Rough figures, taken from calculations and perturbed at random

Compound	Space group	Case	Functional	Remark	Result
α-Al2O3	-	interstitial H atom in the first coordination shell of the Si_Al substitutional defect	approximate HSE06	Si_Al–H_i(-2) has rearranged away from the named sites	energy gain upon Si_Al(-1) + H_i(-1) → Si_Al–H_i(-2) 1.18 eV
wurtzite GaN	P63mc	substitutional aluminum on the gallium sublattice next to calcium in place of one gallium atom	approximate HSE06	-	complex binding energy, Al_Ga(0) + Ca_Ga(+1) → Al_Ga–Ca_Ga(+1) -0.07 eV